{"formula": "In0.5625Ga0.4375As0.875P0.125/In0.3125Al0.375Ga0.3125As heterojunction grown on GaP0.375Sb0.625(001)", "xc": "ML-HSE06 + spin-orbit coupling", "remark": "this method failed a lab check", "hole barrier from the first layer into the second [eV]": 0.12}
{"formula": "MgO", "sg": "P63mc", "case": "Mg_i migration, ion charge: 2, path: the easiest", "xc": "ML-HSE06 on a learned potential's paths", "migration barrier [eV]": 0.99}
{"formula": "ordered CaMgSn0.5Ge1.5O6(111) slab", "sg": "Fd-3m", "case": "from the bulk band edges", "xc": "ML-HSE", "ionization energy [eV]": 6.65}
{"formula": "NiSiSe3", "sg": "C2/m", "case": "300 K", "xc": "ML-r2SCAN+rVV10", "isotopically pure lattice thermal conductivity [W/(m K)]": 10.5}